formula & space group & method & spectral reflectance R(λ) at 550 nm [%] \\
\hline
ScHfCuAl3 & C2/m & ML-r2SCAN meta-GGA & 50.8 \\
Sc$_2$AuAl$_3$ & R$\bar{3}$m & ML-r2SCAN meta-GGA & 52.0 \\
Mg$_3$Y$_3$Au$_2$ & Pbam & ML-r2SCAN meta-GGA & 59.2 \\
NdPdCd2 & Cmcm & ML-r2SCAN meta-GGA & 55.7 \\